Read every value below as a machine-learned estimate of what the stated method would give, not as a calculation or measurement. Some random noise has been added.

If you need the segregation energy (energy change on moving the dopant from inside the semiconductor to its most stable interface site) for the Cl_i defect where CuAl meets Si(001) (remark: an idealized interface), ML-predicted r2SCAN gives -1.9 eV.
In this work, the neutral-state binding energy for a vacancy on the As sublattice adjacent to a single Pd atom replacing Ga in zinc-blende GaAs at the ML-predicted HSE06 level is 1.85 eV.
Note on one Cl atom in an interstitial position at the Zn (hcp)/Si(001) interface (remark: an idealized interface): dopant segregation energy (positive if the dopant prefers the semiconductor interior to every interface site) with ML-predicted r2SCAN is -4.5 eV.
ML-predicted HSE06 predicts the pairing energy (isolated neutral defects minus neutral pair, positive if bound) for the nearest-neighbour pair of a vacant O site and one Nb atom in place of a host Si atom in SiO2 (P3221) to be about 0.6 eV.
Estimated segregation energy for an interstitial Ta atom at the interface of SiGe(110) with an overlayer of TiAl (remark: an idealized interface) (ML-predicted r2SCAN): -1.9 eV.
Applied to the vacancy-centred SiBV cluster in germanium (remark: all defects neutral), ML-predicted HSE06 gives the overall binding energy as -0.1 eV.
The ML-predicted HSE06 interstitial binding energy (relative to the existing neutral cluster and a distant neutral interstitial, positive if bound) for the Ti interstitial added to a single Mg3V defect in germanium is 2.3 eV.
ML-predicted HSE06 predicts the defect-pair binding energy (all species neutral, positive for attraction) for the 1NN complex of one Li atom in place of a host Si atom with Au at a site normally held by Ge in SiGe, ordered as zinc blende (the real alloy is random) to be about 1.4 eV.
ML-predicted r2SCAN predicts the relaxed work of separation (impurity left on the energetically preferred surface) for a layer of Pd(111) on a substrate of CaO(110) (rock salt structure) with S at a dose of 9.3e14 cm^-2 sandwiched between them (remark: not checked against measurements) to be 0.93 J/m2.
Within ML-predicted HSE06, the pairing energy (isolated neutral defects minus neutral pair, positive if bound) for zinc-blende AlAs containing an extra Sc atom between lattice sites and a single F atom replacing As as nearest neighbours comes to 1.0 eV.
In the case of the Mg_Si substitutional defect at an interface site in the LaSi2/SiGe(001) stack (remark: an idealized interface), the segregation energy per dopant atom from ML-predicted r2SCAN is -1.60 eV.
For an interface between Ni2Si and Ge(001) containing one vanadium atom in an interstitial position (remark: an idealized interface), we find the ML-predicted r2SCAN bulk-to-interface segregation energy to be about -2.52 eV.
